Surrogate-model predictions

The complex formed by an As-for-O substitution and an Y-for-Al substitution in θ-aluminum oxide (space group C2/m) was studied in ML-estimated HSE (remark: shallow levels aren't counted), where its transition level above valence band (+3/+2) equals 1.2 eV.

The complex formed by an interstitial Fe atom and an interstitial Mn atom in monoclinic gallium(III) oxide was studied in surrogate HSE (remark: shallow levels aren't counted), where its transition level below conduction band (+2/+1) equals 1.08 eV.